{"compound": "AgGaSeTe", "space_group": "Cc, monoclinic", "system": "substitutional vanadium on the Ga site", "method": "ML-r²SCAN+rVV10 with HSE06 band edges", "remark": "further charges may be stable", "transition level ε(0/1−) measured from the VBM [eV]": 1.25}
{"compound": "Ca5Au2/SiGe(110) interface", "method": "ML-r2SCAN meta-GGA", "specific interfacial energy [J/m²]": -0.14}
{"compound": "ZrGe2 on N-terminated diamond(001)", "method": "ML-r2SCAN meta-GGA", "specific interfacial energy [J/m²]": 1.82}
{"compound": "Ar(110)/AlInN2(110) [wurtzite (10-10)]", "method": "ML-r²SCAN+rVV10", "remark": "this method failed a lab check", "work of separation (WoS) [J/m²]": 0.18}
{"compound": "strontium hexagallate magnetoplumbite", "system": "T = 300 K", "method": "ML-r2SCAN meta-GGA", "monoisotopic lattice thermal conductivity [W/m-K]": 2.94}
{"compound": "InNaTe2", "space_group": "I-42d, tetragonal", "system": "(100) facet", "method": "ML-r²SCAN+rVV10", "ionization potential (IP) [eV]": 5.58}
{"compound": "Co4Ni4RhS8", "space_group": "F-43m, cubic", "system": "neutral S monovacancy, μ_S at the S-rich limit", "method": "ML-r2SCAN meta-GGA", "defect formation energy [eV]": 3.29}
{"compound": "Al2Co3Ta", "space_group": "P4/mmm, tetragonal", "method": "ML-r2SCAN meta-GGA", "predicted bandgap [eV]": 0.00}
{"compound": "CdMgInAsS2", "space_group": "Cm", "method": "ML-DD-r²SCANH with spin-orbit coupling", "predicted bandgap [eV]": 1.89}
{"compound": "Si0.55Y0.31Ti0.08Al0.06O1.815 glass", "method": "ML-r²SCAN+rVV10", "remark": "a learned potential made the glass", "E [GPa]": 86}
{"compound": "HfC(100)/TiO2(112) (I4_1/amd) interface", "method": "ML-r²SCAN+rVV10 with HSE06 band edges", "remark": "this method failed a lab check", "Schottky barrier Φ_n [eV]": 0.27}
{"compound": "Cr2O12Pb2SnTi", "space_group": "P2/c, monoclinic", "method": "ML-r²SCAN+U", "effective hole mass [m₀]": 2.55}
{"compound": "tetragonal YSi2(001)/bixbyite-type Pr2O3(110) interface", "method": "ML-r²SCAN+rVV10 with HSE06 band edges", "remark": "this method failed a lab check; 4f levels left out", "Schottky barrier Φ_n [eV]": 1.30}
{"compound": "O4Sr5", "space_group": "P4/nmm, tetragonal", "method": "ML-r2SCAN meta-GGA", "bulk modulus [GPa]": 68}
{"compound": "Pm-3m TiRe(100) on P63mc InN(10-10)", "method": "ML-r²SCAN+rVV10 with HSE06 band edges", "remark": "this method failed a lab check", "Schottky barrier Φ_n [eV]": -0.81}
{"compound": "amorphous Sb53Fe37Ti10 oxide", "method": "ML-r²SCAN+rVV10", "remark": "a learned potential made the glass", "per-atom formation energy [eV per atom]": -1.83}
{"compound": "amorphous Si58Y35Ti7 oxynitride with 35% N", "method": "an ML model of a learned potential", "ρ_mass [g/cc]": 3.74}
{"compound": "CsCuHfSe3", "space_group": "Cmcm, orthorhombic", "system": "(001) facet", "method": "ML-r²SCAN+rVV10", "γ_surf [J/m²]": 0.52}
{"compound": "Ru63Ir", "space_group": "Fmm2", "system": "(113) surface", "method": "ML-r2SCAN meta-GGA", "electron work function [eV]": 4.92}
{"compound": "AlOsO3F", "space_group": "P-1", "method": "ML-r²SCAN+U", "predicted bandgap [eV]": 0.67}
{"compound": "CsDyMo2O8", "space_group": "P2/c, monoclinic", "method": "ML-r2SCAN meta-GGA", "orientation-averaged linear expansion coefficient α(300 K) [10⁻⁶/K]": 14.5}
{"compound": "F12GeK2Mg2Pd", "space_group": "P2_1/m, monoclinic", "method": "ML-r2SCAN meta-GGA", "predicted bandgap [eV]": 2.07}
{"compound": "Sc12Fe4Sn2BPt4", "space_group": "Cmc21", "method": "ML-r2SCAN meta-GGA", "rigidity modulus [GPa]": 41.0}
{"compound": "Ga2Ge2O7", "space_group": "C2/c", "method": "ML-r2SCAN meta-GGA", "predicted bandgap [eV]": 3.54}